Machine-learning estimates, not calculations

Q: What does estimated HSE give for the (Sc_Sn + v_O) complex in cassiterite (SnO₂)?
A: The binding energy (positive if they attract) (Sc_Sn(0) + v_O(+2) → Sc_Sn–v_O(+2)) is 0.61 eV.

Q: What does estimated HSE give for Ge on Al's site next to La on Al's site in wurtzite AlN [P63mc]?
A: The binding energy (positive if they attract) (Ge_Al(+1) + La_Al(+1) → Ge_Al–La_Al(+2)) is -0.23 eV.

Q: What does ML-predicted HSE give for the (Hf_In + Se_O) complex in bixbyite In₂O₃?
A: The binding energy (positive if they attract) (Fermi level at the conduction band's bottom) is -0.17 eV.

Task: estimate the ML-estimated HSE result for the (Be_Y + Oᵢ) complex in cubic Y₂O₃ [Ia3̄].
Answer: binding energy (positive if they attract) (Be_Y(+1) + O_i(+1) → Be_Y–O_i(+2)) 1.31 eV

Task: estimate the ML-estimated HSE result for the (Cu_Ga + Mn_Ga) complex in zinc-blende GaAs.
Answer: binding energy (positive if they attract) (between neutral defects) 0.32 eV

Task: estimate the estimated HSE result for the (v_C + Naᵢ) complex in cubic diamond (C).
Answer: binding energy (positive if they attract) (v_C(-2) + Na_i(+1) + e⁻ → v_C–Na_i(-2)) 6.68 eV

Task: estimate the ML-predicted HSE result for the (Se_Si + Naᵢ) complex in Si-I.
Answer: binding energy (positive if they attract) (Fermi level at the valence band's top) -0.75 eV

Task: estimate the ML-HSE result for the (Re_Ga + Nᵢ) complex in monoclinic Ga₂O₃.
Answer: binding energy (positive if they attract) (Fermi level at the conduction band's bottom) 0.81 eV

Q: What does surrogate HSE give for the (P_Hf + Sc_Hf) complex in o-HfO₂ [Pca2₁]?
A: The binding energy (positive if they attract) (P_Hf(-1) + Sc_Hf(-1) → P_Hf–Sc_Hf(-2)) is 0.05 eV.

Q: What does ML-estimated HSE give for the (Br_O + Kᵢ) complex in α-Al₂O₃?
A: The binding energy (positive if they attract) (Fermi level at the valence band's top) is -0.43 eV.

Task: estimate the ML-HSE result for the (As_Ge + Pd_Ge) complex in alpha-Ge.
Answer: binding energy (positive if they attract) (As_Ge(+1) + Pd_Ge(-1) → As_Ge–Pd_Ge(0)) 0.6 eV

Task: estimate the ML-estimated HSE result for the (Sn_B + Ti_B) complex in c-BN.
Answer: binding energy (positive if they attract) (Sn_B(+1) + Ti_B(-1) → Sn_B–Ti_B(0)) 1.42 eV

Q: What does ML-predicted HSE give for the (Ta_Zn + v_O) complex in B4 ZnO?
A: The binding energy (positive if they attract) (Ta_Zn(+1) + v_O(0) → Ta_Zn–v_O(+1)) is 0.17 eV.

Q: What does ML-HSE give for Ge on Si's site next to interstitial Mn in 4H-SiC [P63mc]?
A: The binding energy (positive if they attract) (between neutral defects) is -0.01 eV.

Q: What does ML-predicted HSE give for the (Lu_Ca + Y_Ca) complex in alpha-CaF₂?
A: The binding energy (positive if they attract) (between neutral defects) is 1.06 eV.

Q: What does ML-predicted HSE give for the (Lu_W + Sᵢ) complex in 2H-WS₂?
A: The binding energy (positive if they attract) (Lu_W(-1) + S_i(0) + h⁺ → Lu_W–S_i(0)) is 0.63 eV.